Estimates for ideal, clean interfaces

Ti8C5(01-12) [R-3m] on a Fe3O4(100) [Fd-3m] substrate was studied in ML-estimated r2SCAN+rVV10, where its work of separation equals 4.71 J/m².
Fm-3m Li3Sb(110) on P21/m HfSe3(001) was studied in ML-estimated r2SCAN+rVV10, where its work of separation equals 0.65 J/m².
Within ML-estimated r2SCAN+rVV10, Zr5Si3(0001) [P6_3/mcm] on a Ti2InN(0001) [P6_3/mmc] substrate is found to have a work of separation of 4.14 J/m².
Within ML-estimated r2SCAN+rVV10, P63/mcm Ta5N6(0001) on P63/mmc InSe(0001) (remark: this method failed a lab check: work of separation) is found to have a work of separation of 1.42 J/m².
Within ML-estimated r2SCAN+rVV10, PtSi(101) [Pnma] on a SbI3(01-12) [R-3] substrate (remark: this method failed a lab check: work of separation) is found to have a work of separation of 1.01 J/m².
R-3m RbTmS2(10-14) on Pnnm PtO2(010) was studied in ML-estimated r2SCAN+rVV10, where its work of separation equals 1.55 J/m².
TiRu(100) [Pm-3m] on a W(111) [Im-3m] substrate was studied in ML-estimated r2SCAN+rVV10, where its work of separation equals 5.15 J/m².
Within ML-estimated r2SCAN+rVV10, Cs2HgO2(110) [I4/mmm] on a Li2PdO2(001) [Immm] substrate is found to have a work of separation of 0.8 J/m².
TiAlN2(001) [P4/mmm] [rock salt (100)] on a SrMg2Bi2(0001) [P-3m1] substrate was studied in ML-estimated r2SCAN+rVV10 (remark: this method failed a lab check: work of separation), where its work of separation equals 0.99 J/m².
Within ML-estimated r2SCAN+rVV10, Fd-3m MgCu2(110) on R-3m PtTe(0001) is found to have a work of separation of 1.62 J/m².
PtAl(100) [P2_13] on a Rh(111) [Fm-3m] substrate was studied in ML-estimated r2SCAN+rVV10, where its work of separation equals 3.67 J/m².
V3B4(001) [Immm] on a MgTa2O6(100) [P4_2/mnm] substrate was studied in ML-estimated r2SCAN+rVV10 (remark: this method failed a lab check: work of separation), where its work of separation equals 2.01 J/m².